1. Sn3W(PO4)6 (space group R3): ML-DFT (r2SCAN) me* 11.6 m0
2. Cs4(SeO3)2·3H2O (041) surface (space group C2/c, no. 15): ML-DFT (r2SCAN) IP 5.45 eV
3. amorphous Ni50Zr45Si5: ML-DFT (r2SCAN) (remark: a learned potential made the glass; the modulus is about 15% above a fully relaxed glass's) Young's modulus 96 GPa
4. SrS (100) [Fm-3m] covered by Ta2AlC (0001) [P6_3/mmc]: ML-r²SCAN+rVV10 with HSE06 band edges (remark: this method failed a lab check) φBn 0.16 eV